Surrogate-model predictions

[estimated r²SCAN+rVV10] PdHg(110)/CrB(111) interface: work of separation = 2.32 J/m²
[estimated r²SCAN+rVV10] I-42d AgGaS2(103) on Amm2 BaTiO3(010): work of separation = 0.57 J/m²
[estimated r²SCAN+rVV10] LaAlO3(11−20)/Mg(0001) interface (remark: this method failed a lab check: a work of adhesion's change between two substrates): work of separation = 0.91 J/m²
[estimated r²SCAN+rVV10] β-Co(110)/Ac2O3(01-11) interface (remark: this method failed a lab check: work of separation): work of separation = 1.43 J/m²
[estimated r²SCAN+rVV10] Zr3Si(100)/CoSi2(110) interface: work of separation = 4.25 J/m²
[estimated r²SCAN+rVV10] SnS(100)/Er2O2Se(0001) interface: work of separation = 0.43 J/m²
[estimated r²SCAN+rVV10] NaScO2(0001)/YCuO2(11-20) interface: work of separation = 1.18 J/m²
[estimated r²SCAN+rVV10] V6Si5(010)/CuBSe2(110) interface (remark: this method failed a lab check: work of separation): work of separation = 1.53 J/m²